Estimates, from a fitted model

For each compound: ML-estimated elastic modulus [GPa]; ML-estimated shear modulus μ [gigapascals]; ML-estimated bulk modulus [gigapascals]; ML-estimated formation enthalpy [eV/atom]; ML-estimated volume per atom [Å³]
Hf0.83W0.17C, 458 196 260 -0.9 12.0
Ni0.6Ir0.4 [Fm-3m], 317 120 260 0.01 12.3
Ta0.9Co0.1N, 409 156 320 -1.1 10.9
Ni0.4Yb0.6O [Fm-3m], 171 65 160 -2.7 11.8
Ti4ZrC4N3, 466 191 260 -1.3 9.9
Ta0.3762Ti0.54Nb0.0038V0.08C, 503 211 280 -0.9 10.6
Sr0.92Ni4Sb4.57Sn7.43, 108 41.8 80 -0.31 23
Ti0.48V3.52O9, 96 37.0 75 -2.5 13.4
SrCa4Cu2N4, 97 38.3 76 -0.77 18.3
SrNi4Hg2, 103 38.3 90 -0.14 17.0
Zn2Ti9Na4Si3Ge8, 123 49.3 77 -0.50 17.9
PbMn2O4, 124 49.9 100 -1.8 12.2
Ag2Se0.97S0.03, 34.9 13.2 66 -0.13 20
Ta0.44Fe0.56, 276 103 240 -0.16 13.8
Ta0.98Nb0.02, 178 68 200 -0.04 18.0
GaCsO2, 78 29.7 69 -2.1 18.3